Estimated by a model fitted to DFT

[estimated HSE] HfZrO4 in Pc, Re on Zr's site next to Sc on Hf's site, an ordered alloy (remark: shallow levels aren't counted): transition level above valence band (0/-1) = 3.8 eV
[surrogate HSE] h-BN in P63/mmc, Ag on B's site next to Zn on B's site (remark: shallow levels aren't counted): transition level above valence band (0/-1) = 1.72 eV
[estimated HSE] HfO2 in Pca21, I on O's site next to a vacancy of O (remark: shallow levels aren't counted): transition level above valence band (+5/+3) = 0.64 eV
[estimated HSE] wurtzite gallium nitride, nearest-neighbor Ga_i–Li_i pair (remark: shallow levels aren't counted): transition level above valence band (+2/0) = 2.95 eV